Machine-learned estimates follow: all values approximate what the named method would give, and none is a calculation or measurement. Some random noise has been added.

The ML-HSE06 data give the total vacancy-dopant binding energy for a cluster of three Te and one P substituted next to a vacancy in diamond-cubic Ge (Fd-3m) (remark: all defects neutral) as about 8.4 eV.
In the case of rhenium (0001) on anti-anatase-structured dimolybdenum nitride (001) with 8.9e14 atoms/cm² of F where the two meet (remark: this method has passed no lab check, and failed one on pairs that react), the film-substrate work of separation (including relaxation, with the impurity remaining on the surface where it is more stable) from ML-r²SCAN+rVV10 is 1.2 J/m².
For the energy of segregation (dopant at the optimal interface site minus dopant in the semiconductor) for an interface between LaIr2 and SiGe (001) containing interstitial O (remark: an idealized interface), the ML-r2SCAN value is -2.4 eV.
For C_Se–Scᵢ in 2H-WSe₂, the binding energy (positive if they attract) (between neutral defects) at the ML-HSE06 level of theory is about 2.9 eV.
With ML-r2SCAN, the work of separation for C40-structured tantalum disilicide (10-11) coated with cerium (001), with B at 10.8 atoms per nm² at the boundary (remark: not checked against measurements) is 2.77 J/m².
Here the complex binding energy (neutral pair from neutral constituents, energy cost of separating the pair) for the carbon interstitial neighboring ruthenium on a lattice site in diamond cubic silicon (Fd-3m) is given by ML-HSE06 as 1.99 eV.
If ML-r²SCAN+rVV10 is used for the cobalt (0001)/spinel-structured magnesium gallate (001) interface after the addition of a sheet density of 5.8e14 H atoms per cm² (remark: this method failed a lab check: a work of adhesion's change between two substrates), the resulting relaxed separation work (lower of the values for leaving the impurity on the film or on the substrate) is 0.84 J/m².
The ML-HSE06 result for the binding energy (positive if they attract) (between neutral defects) of La on Ge's site next to interstitial Ru in zinc-blende SiGe (F-43m, an ordered alloy) is about 2.55 eV.
Question: For the Zr interstitial at the interface of germanium (001) with an overlayer of scandium monosilicide (remark: an idealized interface), what is the interface segregation energy (lowest-energy interface site minus semiconductor bulk site) in ML-r2SCAN? Answer: about -2.5 eV.
The ML-HSE06 pairing energy (> 0 is attractive) for neutral pair from neutral constituents for the (Hf_Si + P_Si) complex in Si-I is about 1.18 eV.
This section concerns an interstitial Na atom added to a vacancy decorated with one C on adjacent substitutional sites in silicon (Si) (remark: all defects neutral), whose interstitial-to-cluster binding energy in ML-HSE06 is 3.4 eV.
The table lists the ML-HSE06 pairing energy for neutral defects (> 0 is attractive) for a nearest-neighbor Zrᵢ–Wᵢ pair in gallium mononitride (GaN) as 2.5 eV.
The ML-HSE06 number for the interstitial-to-cluster binding energy of one Cr atom in an interstitial position added to a vacancy with two P on neighbouring lattice sites in diamond cubic elemental silicon (Fd-3m) (remark: all defects neutral) is 2.7 eV.
For Al substituting for Si at the silicon (111) face beneath a layer of titanium digermanide (remark: an idealized interface), the ML-r2SCAN best-site segregation energy is about -1.38 eV.
The Eb (positive if bound) for neutral pair from neutral constituents obtained with ML-HSE06 for a H_Si-Mnᵢ pair in zincblende SiGe (long-range-ordered alloy) is 2.1 eV.
In the case of Ta-terminated tantalum nitride (10-11) (tungsten carbide type) covered first with 1.1e15 atoms/cm² of S and then with cobalt (0001) (remark: not checked against measurements), the relaxed work of separation (cost per unit area of detaching the film, with the impurity on the more favourable face) from ML-r2SCAN is about 2.40 J/m².
Q: What is the ML-HSE06 interstitial detachment energy (cost of moving the added interstitial far from the cluster, all species neutral) for elemental silicon containing an interstitial Ru atom attached to a vacancy decorated with four Zn on adjacent substitutional sites? A: about 2.2 eV.
Density functional theory with ML-r²SCAN+rVV10 puts the work of separation for an interface holding 1.2e15 Cl atoms per square centimetre between copper (111) and B-terminated aluminium diboride-structured magnesium diboride (10-14) (remark: this method has passed no lab check, and failed one on pairs that react) at 0.5 J/m².
